BiMnWO<sub>6</sub> (space group Cc) was studied in ML-r2SCAN, where its static k value equals 42.2.

Within ML-r2SCAN, an isolated Si solute atom in Cu (space group Fm-3m) is found to have a solution enthalpy referenced to the pure solute element of -0.22 eV.

amorphous Si85Ti9Y6 oxide was studied in an ML model of a learned potential, where its specific mass equals 2.37 g/cm^3.

Ca migration by the vacancy mechanism in Ca3BiN (space group Pm-3m) (charge: 2, path: the easiest) was studied in ML-r2SCAN on a learned potential's paths, where its diffusion barrier equals 0.93 eV.

Within ML-BEEF-vdW, on RPBE's structures, the (103) facet of Y<sub>2</sub>NiMg (space group P2<sub>1</sub>/m) is found to have a BEEF-vdW oxygen adsorption energy E<sub>ads</sub> of -3.00 eV.

Within ML-r2SCAN, Cd<sub>2</sub>Sb<sub>2</sub>S<sub>7</sub> (space group P3<sub>1</sub>21) is found to have an estimated energy band gap of 1.52 eV.

Within ML-r2SCAN, HfIr2Rh (space group P4/mmm) is found to have an enthalpy of formation of -0.82 eV/atom.

Within ML-r2SCAN+rVV10, Rb2CeBr4Cl2 (space group C2/m) (remark: without LO-TO splitting) is found to have an ω<sub>max</sub>(Γ) of 278 1/cm.

CaGa<sub>2</sub>PdO<sub>6</sub> (space group I4<sub>1</sub>/acd) (300 K) was studied in ML-r2SCAN, where its κ<sub>lat</sub> without phonon-isotope scattering equals 7.2 W/mK.

ML GaS supported on Ti(10-11) was studied in ML-r2SCAN+rVV10, where its unrelaxed work of separation W<sub>sep</sub> equals 6.29 J/m².

Within ML-r2SCAN, RbMoO<sub>3</sub>(BrO<sub>3</sub>) (space group P2<sub>1</sub>/c) is found to have an electron band mass of 7.2 m_0.

Within ML-r2SCAN, Ba<sub>3</sub>Ca<sub>2</sub>Zn<sub>5</sub>Bi<sub>3</sub>Mo<sub>2</sub>Au<sub>10</sub> (space group P2/m) is found to have a plasma frequency of 2.88 eV.

cubic Rb2NaRuF6 (space group #225) was studied in ML-r2SCAN, where its enthalpy of formation equals -2.65 eV/atom.

Ca<sub>2</sub>PbCdCl<sub>8</sub> (space group P2/m) was studied in ML-r2SCAN+rVV10, where its effective mass of a hole (m*<sub>h</sub>) equals 1.54 m_0.

Ba3Y3BO7 (space group P21/m) was studied in ML-r2SCAN, where its enthalpy of formation equals -3.06 eV/atom.

Within ML-r2SCAN with HSE06 band edges, ZnO(000-1) contacted by ScCu (remark: this method failed a lab check) is found to have an n-SBH of -0.18 eV.

Nb3Zn2Mn4 (space group P-3m1) was studied in ML-r2SCAN, where its enthalpy of formation equals -0.03 eV/atom.

The (010) facet of Ca<sub>3</sub>OsO<sub>3</sub> (space group Cmcm) was studied in ML-r2SCAN, where its ionization potential equals 2.03 eV.

MgClF (space group P4/nmm) was studied in ML-HSE06, where its ε<sub>∞</sub> equals 2.51.

CaAgAs<sub>2</sub> (space group Pnma) was studied in ML-r2SCAN, where its estimated energy band gap equals 0.00 eV.

Ba2TeSe (space group Pmmn) was studied in ML-r2SCAN+rVV10, where its estimated energy band gap equals 2.01 eV.

melt-quenched amorphous Co-Ta-Si (27 at.% Ta and 7 at.% Si, balance Co) was studied in ML-r2SCAN (remark: a learned potential made the glass), where its ΔE<sub>form</sub> equals -0.04 eV/atom.

Within ML-HSE06, Ba<sub>5</sub>Na<sub>2</sub>Ta<sub>2</sub>In<sub>2</sub>O<sub>14</sub> (space group I4/mmm) is found to have an estimated energy band gap of 4.85 eV.

Sc<sub>2</sub>HfZr<sub>6</sub> (space group C2/m) was studied in ML-r2SCAN, where its estimated energy band gap equals 0.00 eV.

Within ML-r2SCAN with HSE06 band edges, Nb5Si3 on c-BN(110) (remark: this method failed a lab check) is found to have an n-SBH of 2.92 eV.

Within ML-r2SCAN with HSE06 band edges, a N<sub>O</sub> center in CaGeSiO<sub>5</sub> (space group C2/c) (remark: further charges may be stable) is found to have a (-/0) defect level above the top of the valence band of 2.42 eV.

Fe<sub>2</sub>Co<sub>3</sub>Mo<sub>5</sub>P<sub>10</sub> (space group Pm) was studied in ML-r2SCAN, where its estimated energy band gap equals 0.00 eV.

A neutral V<sub>Zn</sub> center in ZnF<sub>2</sub> (space group I4<sub>1</sub>/acd) (μ_Zn at the Zn-rich limit) was studied in ML-r2SCAN+rVV10, where its ΔE<sub>f</sub> equals 9.08 eV.

Within ML-r2SCAN, the (100) surface of CuNaF3 (space group Pnma) is found to have a surface formation energy of 0.55 J/m².

glassy zirconium tantalum titanium oxide (Zr<sub>0.85</sub>Ta<sub>0.1</sub>Ti<sub>0.05</sub>O<sub>2.05</sub>) was studied in ML-r2SCAN (remark: a learned potential made the glass), where its static relative permittivity equals 23.9.

the CsCl-type LiTl(110)/orthorhombic SrSi<sub>6</sub>N<sub>8</sub>(110) interface was studied in ML-r2SCAN+rVV10 with HSE06 band edges (remark: this method failed a lab check), where its n-SBH equals 2.28 eV.

Within ML-r2SCAN, ScPt<sub>5</sub>Ga<sub>4</sub> (space group P4/mmm) is found to have an estimated energy band gap of 0.00 eV.